Surrogate-model predictions

Task: estimate the surrogate HSE06 result for the V_Hf defect and Cu at an interstitial site on neighbouring sites in monoclinic HfO2 (remark: shallow levels aren't counted).
Answer: ε(-2/-3) − E_V 3.59 eV

Q: What does ML-estimated HSE06 give for the Cl_C-Ni_i pair in 4H-SiC?
A: The charge-conserving binding energy for Cl_C(0) + Ni_i(0) → Cl_C–Ni_i(0) is 1.09 eV.